At the ML-r2SCANh level, Li47S24I in P2/m shows a net magnetization of 0.00 μ_B/atom.
According to ML-r2SCAN, CaMn5ZnPt2 in Cm has a formation energy with SOC of -0.4 eV atom⁻¹.
According to ML-r2SCAN, monoclinic KHf7TaZr2N8 in Pm, No. 6 has a total density of states (TDOS) at E_F of 0.25 per eV per atom.
At the ML-r2SCAN+rVV10 level, monoclinic YPuBr6 in C2, No. 5 shows a VB1–VB2 splitting in the spin channel of the VBM of 0.07 eV.
At the ML-r2SCAN level, hexagonal YCuAl in P-62m, No. 189 shows a C33 of 121 GPa.
According to ML-HSE06 with spin–orbit coupling, Zn0.875Mg0.125Se/Zn0.375Mg0.625S on Si0.15625Ge0.84375(001) has a predicted E_g(Zn0.875Mg0.125Se) of 2.4 eV.
At the ML-r2SCAN level, orthorhombic Sr2Ag3Zn4 in Cmce, No. 64 shows a solar energy absorption of an opaque layer of 24 %.
According to ML-r2SCAN, Al2Au8Zn in C2/m has a reflectance at 550 nm of 69 %.
At the ML-r2SCAN level, tetragonal Pt12GaSn3 in P4/mmm, No. 123 shows a bare intraband plasma frequency ħω_p of 2.1 eV.
According to ML-HSE06, CsEu18V3Se5O48 in P63 has a predicted electronic band gap E_g with SOC included of 1.9 eV.
At the ML-r2SCAN level, trigonal Ca3Rh4In2Ga2 in P-3m1, No. 164 shows a luminous transmittance T_lum for a 10 nm thin film of 28 %.
At the ML-HSE06 level, orthorhombic La2NBr3 in Ibam, No. 72 shows a below-gap reflectance of 0.12.
At the ML-r2SCAN+U level, BaCoF4 in Cmc21 shows an average volume per atom of 15 Å^3/atom.
At the ML-HSE06 level, Cu2HfS2Se in C2/m shows a predicted min. direct gap (incl. SOC) of 1.7 eV.
According to ML-r2SCAN+rVV10, a Pt(111)/Ni2Si(100) stack (remark: this method failed a lab check) has a contact angle of 25 deg.
At the ML-r2SCAN+rVV10 level, rhombohedral LaYSiS in R3m, No. 160 shows a ρλ product along the least favorable axis of 74 ×10⁻¹⁶ Ω m².